Estimated by a model fitted to DFT

At the ML-HSE06 level, the Cu_i defect paired with Hf occupying one Ga site at nearest-neighbour distance in β-Ga2O3 (remark: shallow levels aren't counted) shows a ε(+3/+2) referenced to the valence band edge of 1.44 eV.
According to ML-predicted HSE06, La on the Hf site paired with a missing Hf atom in monoclinic HfO2 (remark: shallow levels aren't counted) has a position of the -1/-3 level above the VBM of 2.14 eV.
At the ML-estimated HSE06 level, the As-on-N substitution in the first coordination shell of the W-on-Al substitution in wurtzite AlN (P63mc) (remark: shallow levels aren't counted) shows a thermodynamic charge transition level (+3/+2) from the valence band of 1.6 eV.
At the estimated HSE06 level, S on O's site next to Si on In's site in bixbyite In2O3 (remark: shallow levels aren't counted) shows a transition level above valence band (+7/+5) of 0.43 eV.
According to ML-estimated HSE06, the Se_O-Y_Zr complex in baddeleyite (ZrO2) (remark: shallow levels aren't counted) has a +5/+3 charge-state transition energy above the VBM of 0.45 eV.
According to estimated HSE06, the C_N-I_N pair in β-Si3N4 (remark: shallow levels aren't counted) has a location of ε(+2/+1) above the valence band edge of 0.84 eV.
At the ML-HSE06 level, the Sn_Al-H_i pair in α-Al2O3 (R-3c) (remark: shallow levels aren't counted) shows a thermodynamic 0/-1 level above the valence band of 6.48 eV.
According to surrogate HSE06, Sb on Si's site next to interstitial K in quartz (SiO2) (P3221) (remark: shallow levels aren't counted) has a ε(0/-2) − E_V of 7.03 eV.
According to surrogate HSE06, Mg on Hf's site next to Sr on Si's site in hafnon, HfSiO4 (remark: shallow levels aren't counted) has a E(-1/-2) − E_VBM of 1.75 eV.
At the surrogate HSE06 level, substitutional Nb on the In site and the As-on-In substitution on neighbouring sites in cubic InP (F-43m) (remark: shallow levels aren't counted) shows a ε(+4/+3) referenced to the valence band edge of 0.01 eV.
At the surrogate HSE06 level, one In atom in place of a host Ga atom next to the C_Ga substitutional defect in 3C-GaP (remark: shallow levels aren't counted) shows a ε(+1/0) referenced to the valence band edge of 1.57 eV.
At the surrogate HSE06 level, phosphorus substituting for silicon beside magnesium replacing a silicon atom in diamond cubic Si (Fd-3m) (remark: shallow levels aren't counted) shows an energy of the +1/0 transition above the valence band top of 0.15 eV.
According to ML-predicted HSE06, Au on Si's site next to S on Si's site in 4H-SiC (remark: shallow levels aren't counted) has a thermodynamic charge transition level (+1/0) from the valence band of 1.12 eV.
At the surrogate HSE06 level, an interstitial Cr atom and O substituting for N side by side in bulk hexagonal BN (remark: shallow levels aren't counted) shows a ε(+3/+2) referenced to the valence band edge of 0.23 eV.
At the ML-estimated HSE06 level, C at an interstitial site immediately neighbouring one Cl atom in place of a host N atom in wurtzite GaN (P63mc) (remark: shallow levels aren't counted) shows a transition level above valence band (+4/+3) of 0.34 eV.
According to ML-HSE06, S on O's site next to interstitial F in wurtzite ZnO (remark: shallow levels aren't counted) has a transition level for +3/+1 relative to the VBM of 0.35 eV.
According to estimated HSE06, the In monovacancy and Al occupying one In site side by side in InGaZnO4 (P2/m) (an ordered alloy) (remark: shallow levels aren't counted) has a location of ε(-2/-3) above the valence band edge of 1.6 eV.
According to estimated HSE06, one Be atom in place of a host C atom and the F_i defect side by side in diamond (remark: shallow levels aren't counted) has a 0/-1 level, VBM-referenced of 0.93 eV.
According to estimated HSE06, a nearest-neighbor pair of Nb on the Ga site and As in place of one Ga atom in zinc-blende GaAs (remark: shallow levels aren't counted) has a transition level above valence band (+1/0) of 0.79 eV.
At the ML-predicted HSE06 level, an As_O substitution next to interstitial potassium in rutile GeO2 (P42/mnm) (remark: shallow levels aren't counted) shows a ε(+4/+2) above the valence band maximum of 0.84 eV.
At the estimated HSE06 level, a nearest-neighbor pair of a Fe_Hf substitution and Cu in place of one Hf atom in HfZrO4 (Pc) (an ordered alloy) (remark: shallow levels aren't counted) shows a -1/-2 thermodynamic level (from VBM) of 1.27 eV.
At the estimated HSE06 level, La on the W site paired with a Mn_i interstitial in bulk 2H-WSe2 (remark: shallow levels aren't counted) shows a (+1/0) level measured from the valence band maximum of 1.03 eV.
At the surrogate HSE06 level, Al on Si's site next to Cl on O's site in sinoite (Si2N2O) (remark: shallow levels aren't counted) shows an energy of the 0/-2 transition above the valence band top of 5.35 eV.
According to estimated HSE06, a complex of a sulfur atom occupying an oxygen site and interstitial lanthanum in hexagonal La2O3 (P-3m1) (remark: shallow levels aren't counted) has a transition level above valence band (-1/-2) of 5.24 eV.
At the estimated HSE06 level, Li at an interstitial site in the first coordination shell of the Ta_Y substitutional defect in cubic Y2O3 (Ia-3) (remark: shallow levels aren't counted) shows a (+3/+2) level measured from the valence band maximum of 4.17 eV.
According to estimated HSE06, Sc on B's site next to a vacancy of B in cubic BAs (F-43m) (remark: shallow levels aren't counted) has a -1/-2 ionization level above the VBM of 1.24 eV.
According to ML-predicted HSE06, the 1NN complex of Ti on the Ca sublattice with a single C interstitial in fluorite CaF2 (remark: shallow levels aren't counted) has a transition level above valence band (0/-1) of 7.42 eV.
According to ML-predicted HSE06, Nb on Ce's site next to interstitial Mn in fluorite CeO2 (remark: shallow levels aren't counted) has a ε(+2/+1) referenced to the valence band edge of 2.68 eV.